Surrogate-model predictions

formula  theory  remark  work of separation [J/m²]
LiGa(110) on top of SnO2(110)  ML-predicted r2SCAN+rVV10  this method failed a lab check: work of separation  1.8